ML-DFT-r2SCAN predicts that amorphous Hf56Si26Zr18 oxide (remark: a learned potential made the glass) has a static dielectric constant of 14.6.
ML-DFT-r2SCAN predicts that tetragonal LiZr2Ge2 (P4/mmm, no. 123) has a shear modulus of 72 GPa.